Machine-learning estimates for real and hypothetical materials (not calculations).

According to ML-r2SCAN+rVV10, Pt3Te4(0001) on a CeO2(111) substrate (remark: this method failed a lab check) has a work of separation of 0.42 J m⁻².
At the ML-r2SCAN+rVV10 level, CuAl(001) on a SrS(100) substrate, lattice match 2 (remark: this method failed a lab check) shows a work of separation of 0.96 J m⁻².
At the ML-r2SCAN+rVV10 level, HgIn(01-12) on a GaAs(110) substrate (remark: this method failed a lab check) shows a work of separation of 0.77 J m⁻².
At the ML-r2SCAN+rVV10 level, MgAu(100) on an AlInAs2(100) [zincblende (110)] substrate (remark: this method failed a lab check) shows a work of separation of 1.40 J m⁻².
According to ML-r2SCAN+rVV10, cubic LaAlO3(110) on a CuInO2(01-12) substrate (remark: this method failed a lab check) has a work of separation of 1.34 J m⁻².
At the ML-r2SCAN+rVV10 level, PbS(100) on a CuScS2(11-20) substrate (remark: this method failed a lab check) shows a work of separation of 0.72 J m⁻².
According to ML-r2SCAN+rVV10, P4/nmm SnO(001) on Pmmn Cu3Al(001) (remark: this method failed a lab check) has a work of separation of 1.09 J m⁻².
At the ML-r2SCAN+rVV10 level, Pm-3m ScRh3(100) on P-3m1 La2O3(01-11) (remark: this method failed a lab check) shows a work of separation of 1.69 J m⁻².